Estimated by a model fitted to DFT

Crystal & Symmetry & Case & Functional & Result \\
\hline
beta-Ga$_2$O$_3$ & C2/m & Cu interstitial adjacent to Hf incorporated on the Ga sublattice & ML-DFT-HSE06 & complex binding energy (neutral pair from neutral constituents, positive if bound) 0.9 eV \\
fluorite-type CoSi$_2$ & - & diffusion of the Zn$_{Si}$-v$_{Si}$ complex & surrogate DFT-r2SCAN & migration barrier 1.84 eV \\